Estimates, from a fitted model

Columns: ML-estimated ionization energy [eV]; ML-estimated point of fusion [K]
C0.1Sn2.9N4 | 5.97 1500
FePTe3 | 5.00 900
Hf2Ca3I14 | 6.67 940
Pr2PBr3 | 5.37 1300
CuCSeO | 5.88 690
MoN2O2F4 (P-1) | 9.79 350
PbRbF3 | 6.87 890
H2NaAg3C6N6 | 6.73 480